Predictions of a model fitted to DFT for materials that may not exist (not simulated directly)

Rh(001) on top of ζ-Fe2N-type V₂C(111) | ML-r2SCAN+rVV10 (remark: this method failed a lab check) | interface separation energy: 4.91 J m-2
Pd(111) on top of Al₂O₃(100) (β-gallia type) | ML-r2SCAN+rVV10 (remark: this method failed a lab check) | interface separation energy: 0.78 J m-2
Fe(110) on top of FeB-type TiSi(001) | ML-r2SCAN+rVV10 (remark: this method failed a lab check) | interface separation energy: 3.73 J m-2
Mo(110) on top of rutile-type ZnF₂(110) | ML-r2SCAN+rVV10 (remark: this method failed a lab check) | interface separation energy: 1.15 J m-2
Pb(001) on top of B-terminated rhombohedral MoB2-type MoB₂(0001) | ML-r2SCAN+rVV10 (remark: this method failed a lab check) | interface separation energy: 1.42 J m-2
TiN(001) on top of In₂O₃(01−12) (corundum type) | ML-r2SCAN+rVV10 (remark: this method failed a lab check) | interface separation energy: 1.91 J m-2
CuZn(110) on top of ruthenium diboride-type OsB₂(210) | ML-r2SCAN+rVV10 (remark: this method failed a lab check) | interface separation energy: 2.84 J m-2
Cr(110) on top of Co-terminated FeSi-type CoSi(111) | ML-r2SCAN+rVV10 (remark: this method failed a lab check) | interface separation energy: 4.06 J m-2
CoAl(110) on PdSi(011) (MnP structure) | ML-r2SCAN+rVV10 (remark: this method failed a lab check) | interface separation energy: 3.00 J m-2
Al₃Sc(111) on top of Al-terminated aluminium diboride-type AlB₂(0001) | ML-r2SCAN+rVV10 (remark: this method failed a lab check) | interface separation energy: 2.35 J m-2
In(101) on YF3(010) (β-YF3 structure) | ML-r2SCAN+rVV10 (remark: this method failed a lab check) | interface separation energy: 0.27 J m-2
Pd(111) on HfSi2(101) (C49 structure) | ML-r2SCAN+rVV10 (remark: this method failed a lab check) | interface separation energy: 4.29 J m-2